Estimated by a model fitted to DFT

## WP2(010)/Cr3C(001) interface
ML-estimated r2SCAN+rVV10 results
work of separation per unit area: 5.18 J m-2

## YNi2(111)/AlPO4(0001) interface
ML-estimated r2SCAN+rVV10 results
remark: this method failed a lab check: work of separation
work of separation per unit area: 2.97 J m-2

## Ti2InN(0001)/TiRe(100) interface
ML-estimated r2SCAN+rVV10 results
work of separation per unit area: 5.52 J m-2

## MoC(10-10)/La4Ti3O12(0001) interface
ML-estimated r2SCAN+rVV10 results
remark: this method failed a lab check: work of separation
work of separation per unit area: 0.75 J m-2